Estimates, from a fitted model

ML-estimated T_m [kelvin]
Hf-Fe compound HfFe | 2116
CsSeBS (Pnma, no. 62) | 711
europium bromide (EuBr3) | 879
Fe-Ni compound Fe8Ni | 1641
cesium praseodymium bromide (Cs3PrBr6) | 1035
Nb3O4 | 2106
S3Te | 527
YP0.99Se0.003Te0.003 | 2884